At the ML-r²SCAN+rVV10 level, Zn3Mg2TeS4 (132) (space group Cm) shows an ionization energy of 5.93 eV. According to ML-r²SCAN+rVV10, ordered Ga0.5Al0.5Sb (110) (space group I-42d) has an ionization energy of 4.92 eV.